Estimates for ideal, clean interfaces

Within ML-r2SCAN+rVV10, rock-salt NdSb(100) grown on cubic Ho2O3(100) (remark: this method failed a lab check: work of separation) is found to have an ideal work of separation of 1.09 J/m2.

Within ML-r2SCAN+rVV10, cubic Li2S(111) grown on chalcopyrite CuBS2(110) is found to have an ideal work of separation of 0.37 J/m2.

hexagonal HfB2(11-20) grown on FeB-type ZrGe(010) was studied in ML-r2SCAN+rVV10, where its ideal work of separation equals 4.15 J/m2.

a Ni(111) coating on Ta-terminated CuAl2-type Ta2B(001) was studied in ML-r2SCAN+rVV10 (remark: this method has passed no lab check, and failed one on pairs that react), where its ideal work of separation equals 5.11 J/m2.

Within ML-r2SCAN+rVV10, hexagonal NbSi2(10-10) grown on cubic SrTl(110) is found to have an ideal work of separation of 1.81 J/m2.

Within ML-r2SCAN+rVV10, tetragonal TiAl3(001) grown on cubic HfB12(111) is found to have an ideal work of separation of 5.56 J/m2.

orthorhombic CrB(010) grown on tetragonal MgF2(100) was studied in ML-r2SCAN+rVV10 (remark: this method failed a lab check: work of separation), where its ideal work of separation equals 0.66 J/m2.

Within ML-r2SCAN+rVV10, mullite-type Bi2Al4O9(010) grown on CdSb-type ZnAs(010) is found to have an ideal work of separation of 0.61 J/m2.

Within ML-r2SCAN+rVV10, Cmcm LaRh(010) on P42/nmc HfO2(100) (remark: this method failed a lab check: work of separation) is found to have an ideal work of separation of 1.34 J/m2.

Within ML-r2SCAN+rVV10, Sc(0001) on NbN(110) (rock salt structure) (remark: this method has passed no lab check, and failed one on pairs that react) is found to have an ideal work of separation of 4.15 J/m2.

an Al3Sc(111) coating on ZrO2(001) (baddeleyite type) was studied in ML-r2SCAN+rVV10 (remark: this method failed a lab check: a work of adhesion's change between two substrates), where its ideal work of separation equals 1.54 J/m2.

C2/m CoGe(100) on Pbcn V2C(110) was studied in ML-r2SCAN+rVV10, where its ideal work of separation equals 5.22 J/m2.

Within ML-r2SCAN+rVV10, hexagonal perovskite Ba5Nb4O15(0001) grown on trigonal SnSe2(0001) is found to have an ideal work of separation of 0.35 J/m2.

Fm-3m Pb(100) on Fm-3m GdSb(100) was studied in ML-r2SCAN+rVV10, where its ideal work of separation equals 0.94 J/m2.

Within ML-r2SCAN+rVV10, hcp Lu(10-10) grown on orthorhombic Ta3N5(110) (remark: this method failed a lab check: work of separation) is found to have an ideal work of separation of 3.89 J/m2.

Im-3m W(111) on P63/mcm Hf5Si3(0001) was studied in ML-r2SCAN+rVV10, where its ideal work of separation equals 5.72 J/m2.

Pm-3m ThRh3(100) on Pm-3m Pd3Sn(111) was studied in ML-r2SCAN+rVV10, where its ideal work of separation equals 3.38 J/m2.

Within ML-r2SCAN+rVV10, monoclinic TaSb2(001) grown on hexagonal GaS(0001) (remark: this method failed a lab check: work of separation) is found to have an ideal work of separation of 0.78 J/m2.

hexagonal Co(10-11) grown on orthorhombic Ca2SnO4(010) was studied in ML-r2SCAN+rVV10 (remark: this method failed a lab check: work of separation), where its ideal work of separation equals 2.23 J/m2.

Within ML-r2SCAN+rVV10, Pa-3 PdAs2(110) on Fm-3m VH2(110) is found to have an ideal work of separation of 2.05 J/m2.

tetragonal TiAlN2(001) [rock salt (100)] grown on C15 LuIr2(100) was studied in ML-r2SCAN+rVV10, where its ideal work of separation equals 2.96 J/m2.

Within ML-r2SCAN+rVV10, a CuZn(110) coating on Ta-terminated 211 MAX-type Ta2AlC(0001) (remark: this method has passed no lab check, and failed one on pairs that react) is found to have an ideal work of separation of 3.95 J/m2.

cubic Nb3Ge(100) grown on rhombohedral BaSiF6(10-10) was studied in ML-r2SCAN+rVV10 (remark: this method failed a lab check: work of separation), where its ideal work of separation equals 0.64 J/m2.

β-KBiS2(10-14) grown on rhombohedral ZnPtF6(01-12) was studied in ML-r2SCAN+rVV10, where its ideal work of separation equals 0.58 J/m2.